# Values estimated by a neural network (not calculations)

- Be8Mg8Cr14UO40 in P2/m: ML-r2SCAN rigidity modulus 105 GPa